formula	symmetry	method	estimated band gap [eV]
Al3Hf2F17	C2/c, no. 15	ML-DFT-HSE06	9.13
CaV3O(AsO4)3	P21	ML-DFT-HSE06	2.76
Rb2PoTeO6	R3, no. 146	ML-DFT-HSE06	3.11
K2Ge2O5	Pbca	ML-DFT-HSE06	5.12